Estimates, from a fitted model

Each compound, then its ML-estimated longitudinal sound velocity [km/s]
LaW2 3.85
CaSr(GeO3)2 6.0
CoAg 4.41
Ca3B2Ge3Te12 2.90
Mg0.01Ca2.99Al0.4Fe1.6Si3O12 (#230) 8.5
CePSb6Si3Zn3 4.28
TbSn1.45Ge0.55 (#63) 3.90
Fe3Ti3C (#227) 6.9
CaH4SeS6 3.81
SmAs2Pt2 3.97
Rb2LiWBr7 2.25
Ag2S0.94Se0.06 (#14) 3.02
LuRu0.96Co0.04Sb 4.33
Zr1.12Ru0.98Ge0.009Sb0.891 5.2
PdTl 3.22
ScLi4 5.1